Surrogate-model predictions for known or invented materials (not calculations).

non-crystalline Si0.88Ti0.04Zr0.05K0.03Ox | ML-r²SCAN+rVV10 (remark: a learned potential made the glass) | elastic modulus 62 GPa
amorphous Si68Nb18Mg14 oxide | ML-r²SCAN+rVV10 (remark: a learned potential made the glass) | elastic modulus 67 GPa
non-crystalline Zr0.52Bi0.35Ti0.13Ox | ML-r²SCAN+rVV10 (remark: a learned potential made the glass) | elastic modulus 92 GPa
amorphous Si69B23Sr8 oxide | ML-r²SCAN+rVV10 (remark: a learned potential made the glass) | elastic modulus 52.5 GPa